Compound	Symmetry	Case	Functional	Remark	Result
amorphous Zr33Si31Hf30Ge6 oxide	-	-	ML-r2SCAN+rVV10	a learned potential made the glass	Young's modulus 105 GPa
CaGa2	P-3m1, No. 164	-	ML-DFT-r2SCAN	-	shear modulus 43 GPa
FeSc2AlO6	P-6m2, No. 187	interstitial Sc diffusion, ion charge: 2, path: the easiest	ML-HSE06 on a learned potential's paths	-	migration barrier 1.5 eV
GaAs1−xSbx (x = 0.625)/InxAl1−xAs (x = 0.5) heterostructure (substrate: GaSb(110))	-	-	ML-HSE06 with spin–orbit coupling	this method failed a lab check	electron barrier from the first layer into the second 0.0 eV
amorphous (SrO)0.601(Nb2O5)0.294(Al2O3)0.105	-	-	ML-r2SCAN with HSE06's shift	a learned potential made the glass; this method failed a lab check	predicted Tauc gap 4.8 eV
BaxPb1−xHfO3 (x = 0.5)/LaYO3 heterostructure (substrate: Sr0.5Ca0.5TiO3(001))	-	-	an ML model of a dielectric-dependent hybrid with spin–orbit coupling	this method failed a lab check	hole barrier from the first layer into the second 0.5 eV
Bi4PbS7	P-3m1	-	ML-DFT-HSE06	-	predicted band gap 1.2 eV
Cu6SnWSe8	F-43m, No. 216	(1 1 0) surface, from the bulk band edges	ML-DFT-r2SCAN	-	ionization potential 4.9 eV
ZnAl2GeN4	I-42m, No. 121	-	ML-DFT-r2SCAN	-	mean electron effective mass 0.3 electron masses
BaTiPd2Si	I-4m2, No. 119	-	ML-DFT-r2SCAN	-	plasma frequency 2.4 eV
MnPt(110) [P4/mmm]/SrO2(001) [I4/mmm]	-	-	ML-r2SCAN+rVV10	this method failed a lab check	work of separation 3.0 J/m²
ZnSCl2	P1, No. 1	-	ML-DFT-r2SCAN	-	predicted band gap 3.1 eV
MgAc3Cr2O9	C2, No. 5	-	ML-r2SCAN+U	-	predicted band gap 0.4 eV
Ag2Mo2O7	P-1	Cd on Ag's site	ML-r2SCAN with HSE06 band edges	further charges may be stable	transition level above valence band (+1/0) 2.5 eV
RuPd16Si15	Cm, No. 8	-	ML-DFT-r2SCAN	-	plasma frequency 3.3 eV
amorphous Ti43Hf43Ta14 oxide	-	-	ML-DFT-r2SCAN	a learned potential made the glass	static dielectric constant 23